Estimates, from a fitted model

For each compound: ML-estimated band gap [eV]; ML-estimated heat conductivity [W/(m K)]
LiCu₀.₀₈Co₀.₉₂HSO₅: 3.67 2.53
Ga₀.₇₉₆In₀.₂₀₄As₀.₄₉P₀.₅₁: 1.83 7.5
CuBiBaS₃: 1.28 0.53
Y₂TbP₅H₁₂O₂₃: 7.23 1.54
Sr2Ni0.94Mg0.06MoO6: 2.10 2.81
Cl₆Pb₄Se₀.₉₄S₀.₀₆: 2.89 0.416
AlSnInSe: 1.02 2.72
BaI₀.₂Cu₁.₈SnSe₄: 1.57 0.67
In₀.₁₃Ga₀.₈₇As₀.₉P₀.₁: 1.37 6.7
Ca₃As₂O₈: 5.40 2.96
ZnBi2S2.7Se1.3: 0.96 0.79
Cd0.54Zn0.46Se: 2.06 3.36
Se3Sb: 1.31 1.06
HgAg₂GeTe₄: 0.39 0.67
Y4AlBiS9: 1.97 0.88
Ga₁.₂Cu₀.₄₉S₂.₅₁: 1.82 3.30
TlSrPSe₄: 2.12 0.61
ZnNi₂O₂: 1.46 12.6
C18H42Sb2I9N3: 2.11 1.52
BiCuYS₄: 1.10 0.84
La₃AsS₅I₂: 2.59 0.76
C₉H₄Br₄O: 2.33 2.34
GeSb: 0.63 17.5
AgBiMg₂Se₄ (No. 121): 1.06 0.64
HfSe1.84Te0.16: 0.83 3.17
Ta₀.₆Hf₀.₄N₀.₅O₁.₅: 2.14 3.64
CaCs2I6Na: 4.48 0.483
HoV2BiO8: 2.64 2.24
LiBiS₁.₉₅Se₀.₀₅: 0.66 0.83
Ru₀.₇Fe₀.₃Te₂: 0.24 4.14
YLiBa₄S₆: 3.14 1.21
beryllium molybdate (BeMoO₄): 4.12 4.80